| Formula | Space group | Method | Effective mass of holes [m_e] |
|---|---|---|---|
| CoPtCl6 | C2/c | ML-r2SCAN+U+rVV10 | 5.0 |
| TbRbO$_{2}$ | R$\bar{3}$m | ML-r2SCAN | 2.18 |
| Ba$_{6}$Sr$_{3}$Ni$_{2}$Te$_{8}$PbO$_{4}$ | P$\bar{1}$ | ML-r2SCAN+rVV10 | 2.62 |
| Ba2InMoO6 | C2/c | ML-r2SCAN+U | 6.7 |
| Ca2BN2Cl | Pnma | ML-r2SCAN | 2.60 |
| ZrK$_{3}$SCl$_{3}$ | Pnma | ML-r2SCAN | 2.00 |
| AgNaKSeCl | Cmc2$_{1}$ | ML-r2SCAN+rVV10 | 0.84 |
| ZnMg$_{2}$Ba$_{12}$Te$_{15}$ | Cc | ML-r2SCAN+rVV10 | 1.90 |
| Mg2UVFeI12 | C2 | ML-r2SCAN+U+rVV10 | 6.7 |
| Si$_{15}$H$_{11}$NO$_{3}$ | P$\bar{1}$ | ML-r2SCAN+rVV10 | 1.62 |
| Li2Mg2Sn2Se5 | P-4m2 | ML-HSE06+SOC | 0.301 |
| Ag$_{10}$MnAs$_{2}$Se$_{8}$Br$_{6}$ | R$\bar{3}$c | ML-r2SCAN | 1.19 |